## HfVMo6 (#38)
ML-r2SCAN results
Pugh's ratio B/G: 2.6

## ordered ZrScSi0.5Ge1.5 (#25)
ML-r2SCAN results
Pugh's ratio B/G: 1.6